Approximate values from a learned model for real and hypothetical materials (not calculations).

a-HfSrOx (Hf:Sr = 78:22)
functional: ML-r2SCAN with HSE06's shift
remark: a learned potential made the glass; this method failed a lab check
predicted band gap energy by the Tauc method: 5.54 eV

TiCF7 in P2
functional: ML-r2SCAN+U
remark: without LO-TO splitting
highest-frequency Γ mode without LO–TO splitting: 1435 cm^-1